Output of a DFT surrogate for real and hypothetical materials (not calculations)

Crystal, Symmetry, Case, Method, Remark, Result
a-SiSbSeS (atomic ratio Si:Sb:Se:S = 16:24:50:10), -, -, ML-r2SCAN+rVV10, a learned potential made the glass, Young's modulus 15.7 GPa
Ti2Fe4Pd10Rh3, "R3m, no. 160", -, ML-PBEsol, -, resistivity at 300 K 27.8 μΩ cm
Be4Sb2Te3, I41/amd, interstitial H, "an ML model of the study of a defect (r2SCAN+rVV10, against HSE06's band edges)", further charges may be stable, "defect's formation energy in mid-gap, under the growth that favours it 1.59 eV"
YLuO3/Sr0.5Pb0.5SnO3 on NdScO3(001), -, -, an ML model of a dielectric-dependent hybrid+SOC, this method failed a lab check, hole barrier from the first layer into the second 0.08 eV
GaAs/InxGa1−xP (x = 0.75) heterostructure on GaAs(110), -, -, ML-HSE06+SOC, this method failed a lab check, hole barrier from the first layer into the second 0.32 eV
HfS3 (001) covered by cubic GeTe (100), -, -, ML-r2SCAN+rVV10, this method failed a lab check, work of separation 0.32 J/m²
Si0.78125Ge0.125Sn0.09375/InxGa1−xP (x = 0.6875) heterostructure on Si0.75Ge0.25(001), -, -, ML-HSE06+SOC, this method failed a lab check, hole barrier from the first layer into the second 0.36 eV
Sm2Ge2Mo5As6Pd2(001) slab, "Cmcm, no. 63", -, ML-PBEsol, -, work function 4.29 eV
La2MgGe2(310) slab, "P4/mbm, no. 127", -, ML-PBEsol, -, work function 3.29 eV
Nb2Zn2TiSi, Pmn21, (011) surface, ML-r2SCAN, -, surface energy 2.24 J/m2
InAs/Zn0.25Cd0.4375Mg0.3125Se heterostructure on InP(001), -, -, ML-HSE06+SOC, this method failed a lab check, hole barrier from the first layer into the second 1.22 eV
CuAs3PN5(311) slab, "C222_1, no. 20", -, ML-r2SCAN, -, ionization potential 5.04 eV
Tb2Zr2O7, "P-3m1, no. 164", -, ML-r2SCANh, without LO-TO splitting, highest zone-center phonon 772 cm-1
ZrOs2Cu2, I4/mmm, -, ML-r2SCAN, -, formation energy -0.09 eV/atom
"a-Ta–Zr–Si–O (24.3 at.% Ta, 3.8 at.% Zr, 1.2 at.% Si and 70.7 at.% O)", -, -, ML-r2SCAN+rVV10, a learned potential made the glass, formation energy -3.09 eV/atom
Zn2CoTeO6, P1, -, ML-HSE06, -, predicted band gap 2.55 eV
Ca2Pt7GaP3, "I-4m2, no. 119", "Ca_i migration, path: the easiest", ML-r2SCAN on a learned potential's paths, -, migration barrier 0.98 eV
a-GeS (atomic ratio Ge:S = 11:89), -, -, ML-r2SCAN+D3, a learned potential made the glass, predicted gap without tail states 2.49 eV
CdSe (cadmium(II) selenide), "F-43m, no. 216", "selenium–cadmium anti-site defect pair, charge: 0", ML-r2SCAN, -, energy to exchange two nearby atoms 4.81 eV
Ga2Ti2O7, "P2_1/c, no. 14", "V_Ga center, defect formation energy minimized over growth conditions", ML-r2SCAN with HSE06 band edges, further charges may be stable, formation energy with Fermi level in mid gap 3.70 eV
"a-Si–Sr–Al–Y–O (16.8 at.% Si, 11.7 at.% Sr, 7 at.% Al, 3.5 at.% Y and 61 at.% O)", -, -, ML-r2SCAN, a learned potential made the glass, predicted gap with tail states 4.39 eV
PbZrxHf1−xO3 (x = 0.5)/SrHfxTi1−xO3 (x = 0.5) heterostructure on BaSnO3(001), -, -, an ML model of a dielectric-dependent hybrid+SOC, this method failed a lab check, electron barrier from the first layer into the second 0.17 eV
BaO (100) covered by PbClF (001), -, -, ML-r2SCAN+rVV10, this method failed a lab check, work of separation 0.31 J/m²
LiSr2Mg2YN4, P21/m, -, ML-r2SCAN, -, predicted band gap 1.92 eV